Learned estimates of DFT results for materials that may not exist (not first-principles results):

formula; symmetry; functional; unscreened Drude plasma energy [eV]
orthorhombic tin oxide (Sn4O); Pmmm; ML-DFT-r2SCAN; 3.8